Surrogate-model predictions

formula & method & remark & W_sep [J m⁻²] \\
\hline
fcc Cu (111)/tetragonal BiOF (001) & estimated r²SCAN+rVV10 & this method failed a lab check: work of separation & 0.72 \\
cubic ScAl3 (100)/monoclinic HfTe3 (001) & estimated r²SCAN+rVV10 & - & 1.13 \\
cubic LaTe (100)/tetragonal Hf3Ge2 (100) & estimated r²SCAN+rVV10 & - & 1.46 \\
cubic TmAu (111)/tetragonal Hf2Si (101) & estimated r²SCAN+rVV10 & - & 2.93 \\